Surrogate-model predictions

Pcca BiGaO3(100) on Pmc21 AlGaN2(010) [wurtzite (10-10)] was studied in estimated r2SCAN+rVV10, where its work of separation (WoS) equals 2.29 J/m². Within estimated r2SCAN+rVV10, strontium zinc oxide (101) (Pnma) with a thallium indium diselenide (110) (I4/mcm) overlayer is found to have a work of separation (WoS) of 0.75 J/m². Within estimated r2SCAN+rVV10, strontium sulfide (100) (Fm-3m) with a trichromium silicide (110) (Pm-3n) overlayer (remark: this method failed a lab check: work of separation) is found to have a work of separation (WoS) of 1.61 J/m². boron phosphide (110) (F-43m) with a Rb2CaH4(001) (I4/mmm) overlayer was studied in estimated r2SCAN+rVV10, where its work of separation (WoS) equals 0.39 J/m². Within estimated r2SCAN+rVV10, C2/m NbTe2(20-1) on P4/mbm Hf3Si2(110) is found to have a work of separation (WoS) of 2.63 J/m². vanadium(111) (Im-3m) with a silicon ditelluride (0001) (P-3m1) overlayer was studied in estimated r2SCAN+rVV10, where its work of separation (WoS) equals 3.63 J/m². CsS(010) (Immm) with a calcium(111) (Fm-3m) overlayer was studied in estimated r2SCAN+rVV10 (remark: this method failed a lab check: work of separation), where its work of separation (WoS) equals 1.2 J/m². dihafnium silicide (101) (I4/mcm) with a HfMo2(100) (Fd-3m) overlayer was studied in estimated r2SCAN+rVV10, where its work of separation (WoS) equals 4.35 J/m². gallium arsenide (110) (F-43m) with a tantalum digermanide (10-10) (P6_222) overlayer was studied in estimated r2SCAN+rVV10 (remark: this method failed a lab check: work of separation), where its work of separation (WoS) equals 1.55 J/m². aluminum(100) (Fm-3m) with a NbGa3(001) (I4/mmm) overlayer was studied in estimated r2SCAN+rVV10, where its work of separation (WoS) equals 2.79 J/m². Within estimated r2SCAN+rVV10, magnesium silicon arsenide (001) (I-42d) with a zirconium silicon selenide (001) (P4/nmm) overlayer (remark: this method failed a lab check: work of separation) is found to have a work of separation (WoS) of 0.5 J/m². Within estimated r2SCAN+rVV10, magnesium silicon arsenide (001) (I-42d) with a titanium trialuminide (001) (I4/mmm) overlayer (remark: this method failed a lab check: work of separation) is found to have a work of separation (WoS) of 2.25 J/m². Ni3Sn4(001) (C2/m) with a Co2FeSi(111) (Fm-3m) overlayer was studied in estimated r2SCAN+rVV10, where its work of separation (WoS) equals 3.59 J/m². aluminum(111) deposited on magnesium silicon nitride (100) was studied in estimated r2SCAN+rVV10 (remark: this method failed its lab check), where its interfacial cleavage energy equals 1.87 J/m². Within estimated r2SCAN+rVV10, palladium(111) (Fm-3m) with a CoGa(110) (Pm-3m) overlayer is found to have a work of separation (WoS) of 3.75 J/m². Within estimated r2SCAN+rVV10, Fm-3m NaCl(110) on Fd-3m Si(110) is found to have a work of separation (WoS) of 0.63 J/m². Within estimated r2SCAN+rVV10, Ni5Ge3(110) (C2) with a lutetium(10-10) (P6_3/mmc) overlayer is found to have a work of separation (WoS) of 3.98 J/m². Within estimated r2SCAN+rVV10, Fm-3m Ag(111) on R-3m GaGeTe(0001) (remark: this method failed a lab check: work of separation) is found to have a work of separation (WoS) of 0.61 J/m². PdCoO2(0001) (R-3m) with a Pd3Te2(010) (Cmcm) overlayer was studied in estimated r2SCAN+rVV10, where its work of separation (WoS) equals 3.18 J/m². thallium chloride (110) (Pm-3m) with a HoRh(110) (Pm-3m) overlayer was studied in estimated r2SCAN+rVV10 (remark: this method failed a lab check: work of separation), where its work of separation (WoS) equals 1.17 J/m². P63/mmc Nb2GaC(0001) on R-3m RbNdS2(10-14) was studied in estimated r2SCAN+rVV10 (remark: this method failed a lab check: work of separation), where its work of separation (WoS) equals 1.39 J/m². C2/m Nb6C5(11-1) on Pm-3m NbRh3(111) was studied in estimated r2SCAN+rVV10, where its work of separation (WoS) equals 3.84 J/m². Within estimated r2SCAN+rVV10, RbHoO2(10-11) (R-3m) with an aluminum tantalate (010) (Pbcn) overlayer is found to have a work of separation (WoS) of 0.69 J/m². Within estimated r2SCAN+rVV10, yttrium dititanate (100) (Fd-3m) with a niobium-tin(100) (Pm-3n) overlayer (remark: this method failed a lab check: work of separation) is found to have a work of separation (WoS) of 1.68 J/m². arsenic pentoxide (100) (P2_12_12_1) with a KPrS2(10-14) (R-3m) overlayer was studied in estimated r2SCAN+rVV10, where its work of separation (WoS) equals 1.55 J/m². Within estimated r2SCAN+rVV10, magnesium oxide (100) (Fm-3m) with a calcium hydride (001) (Pnma) overlayer is found to have a work of separation (WoS) of 0.73 J/m². molybdenum diboride (10-11) (R-3m) with a SrAg5(0001) (P6/mmm) overlayer was studied in estimated r2SCAN+rVV10, where its work of separation (WoS) equals 2.42 J/m². ScPd3(110) (Pm-3m) with an erbium antimonide (100) (Fm-3m) overlayer was studied in estimated r2SCAN+rVV10, where its work of separation (WoS) equals 2.42 J/m². Within estimated r2SCAN+rVV10, rhodium(111) (Fm-3m) with a SrSn2As2(0001) (R-3m) overlayer is found to have a work of separation (WoS) of 2.18 J/m². niobium-germanium(100) (Pm-3n) with a ZrW2(100) (Fd-3m) overlayer was studied in estimated r2SCAN+rVV10, where its work of separation (WoS) equals 5.85 J/m². Within estimated r2SCAN+rVV10, lead sulfide (110) (Fm-3m) with a boron subphosphide (10-11) (R-3m) overlayer is found to have a work of separation (WoS) of 1.73 J/m². P63/mmc Re(0001) on Pm-3m SrTl(111) was studied in estimated r2SCAN+rVV10, where its work of separation (WoS) equals 2.29 J/m².